ML-HSE06+D3 gives tungsten ditelluride in No. 88 (remark: without LO-TO splitting) a highest zone-center phonon of 240 cm⁻¹. ML-r²SCAN+rVV10 predicts that Tl3SbSe3 in No. 198 (remark: without LO-TO splitting) has a highest zone-center phonon of 199 cm⁻¹. ML-r²SCAN+U gives EuTaCrNiO6 in No. 146 (remark: without LO-TO splitting) a highest zone-center phonon of 780 cm⁻¹. ML-DFT-r2SCAN predicts that K2In5AgS26 in No. 51 (remark: without LO-TO splitting) has a highest zone-center phonon of 513 cm⁻¹.